{"formula": "VN(100)/TlBr(110)", "xc": "ML-r2SCAN+rVV10 with HSE06 band edges", "remark": "this method failed a lab check", "electron barrier [eV]": -0.3}
{"formula": "ScAs(100)/LaNbO4(110)", "xc": "ML-r2SCAN+rVV10 with HSE06 band edges", "remark": "this method failed a lab check", "electron barrier [eV]": 1.9}
{"formula": "Ru2Si(001)/Ca3PN(100)", "xc": "ML-r2SCAN+rVV10 with HSE06 band edges", "remark": "this method failed a lab check", "electron barrier [eV]": 1.2}
{"formula": "Pm-3m TbZn(111) on R-3c Fe2O3(0001)", "xc": "ML-r2SCAN+rVV10 with HSE06 band edges", "remark": "this method failed a lab check; 4f levels left out", "electron barrier [eV]": 0.9}
{"formula": "Pm-3m LuMg(100) on Cmc21 HfGeTe4(010)", "xc": "ML-r2SCAN+rVV10 with HSE06 band edges", "remark": "this method failed a lab check", "electron barrier [eV]": 0.2}
{"formula": "LiPd(10-10)/Sr3Sn2O7(100), fit 2", "xc": "ML-r2SCAN+rVV10 with HSE06 band edges", "remark": "this method failed a lab check", "electron barrier [eV]": 0.7}
{"formula": "HfIr3(100)/Ta3I7(001)", "xc": "ML-r2SCAN+rVV10 with HSE06 band edges", "remark": "this method failed a lab check", "electron barrier [eV]": 0.6}
{"formula": "FeNi(001)/Te(10-10)", "xc": "ML-r2SCAN+rVV10 with HSE06 band edges", "remark": "this method failed a lab check", "electron barrier [eV]": 0.2}
{"formula": "NiSb2(110)/BAsO4(100)", "xc": "ML-r2SCAN+rVV10 with HSE06 band edges", "remark": "this method failed a lab check", "electron barrier [eV]": 0.7}
{"formula": "CoSn2(101)/AlSb(111)B, fit 3", "xc": "ML-r2SCAN+rVV10 with HSE06 band edges", "remark": "this method failed a lab check", "electron barrier [eV]": 1.1}
{"formula": "W5Si3(110)/ZnSe(110)", "xc": "ML-r2SCAN+rVV10 with HSE06 band edges", "remark": "this method failed a lab check", "electron barrier [eV]": 0.6}
{"formula": "Fd-3m LaNi2(110) on I-42d AgInSe2(110)", "xc": "ML-r2SCAN+rVV10 with HSE06 band edges", "remark": "this method failed a lab check", "electron barrier [eV]": -0.3}